At the ML-DFT-r2SCAN level, Mg3O2F2 (space group P21/c) shows a density of states effective mass of holes of 6.6 mₑ.
According to ML-DFT-r2SCAN, NiBaMg2H8 (space group P-3m1) has a density of states effective mass of holes of 1.44 mₑ.